C$_{10}$H$_{24}$Cl$_3$CrN (P$\bar{1}$) by ML-r²SCAN+rVV10 -> predicted smallest direct gap 1.8 eV
Rb2LaUSe4 (P2/m) by ML-r²SCAN+rVV10 -> predicted smallest direct gap 0.3 eV
KTb$_2$CuTe$_4$ (Pnma) by ML-HSE06 hybrid DFT (remark: 4f levels left out) -> predicted smallest direct gap 1.3 eV
Sr$_2$YFe$_3$O$_8$ (P4/mmm) by ML-r²SCAN+U -> predicted smallest direct gap 1.9 eV